Estimates, from a fitted model

For each compound: ML-estimated band gap [electronvolts]; ML-estimated thermal conductivity [W/(m K)]; ML-estimated highest zone-center phonon frequency [cm⁻¹]; ML-estimated bulk modulus [GPa]; ML-estimated atomic volume [Å³ per atom]
BaTeSe3 | 1.43 0.59 216 26 31
MgSb0.9As0.1 | 0.84 1.8 265 43 27
Ca3Sn4Te3Se3S | 0.91 0.59 251 41 29
CaCuScSe3 | 1.66 1.5 253 57 22
K2Sr0.99Ba0.01Ta2O7 | 3.79 2.1 825 110 14.4
MgK2GeS4 | 3.61 1.4 436 25 25
Si0.95Sn0.05 | 0.96 34 522 90 21
Tb2Se2O | 2.16 2.0 410 80 21
NaSbO2 | 2.82 2.8 634 36 15.9
SiAgNO | 3.27 3.6 1101 100 12.9
PbBiSe2Cl | 0.95 0.53 203 38 28
P2_12_12_1 YAgS2 | 2.44 1.1 305 62 22
K3B5.94Bi0.06ClO10 | 6.01 2.1 1450 52 13.3
RbSeO4 | 4.37 1.4 954 19 17.7
CdBiS2I | 1.75 0.58 293 35 27
Pb1.99Ca0.01CoWO6 | 2.19 1.7 809 120 12.8
Ag2EuSnS3.6Te0.4 | 1.77 0.47 346 43 24
KY(TiO3)2 | 3.31 2.9 816 160 11.8
As4Co3S12Sb2 | 1.37 1.4 409 30 21
SeP2 | 1.93 5.9 506 14 25
NaYb(IS3)2 | 1.58 1.2 489 19 28
Ti7IrO16 | 2.41 4.1 849 210 10.7
Sr0.1Ca0.9O | 6.54 9 438 110 14.2
TlAgSe4 | 1.29 0.51 248 26 26
TlBiTeS | 0.18 0.64 193 36 30
LiFeS0.2O1.8 | 1.88 4.1 817 90 11.1
Er0.8Gd0.2TaO4 | 5.05 2.7 828 170 12.3
AlInHg5Se8 | 1.11 0.57 351 40 27
Rb10Hg4Si4O17 | 3.41 1.0 994 46 18.2
SmS2 (samarium disulfide) | 1.97 2.1 368 90 21
Ba3V2O9 | 3.32 1.9 890 63 15.7
GdBr66 | 1.90 0.8 289 8 35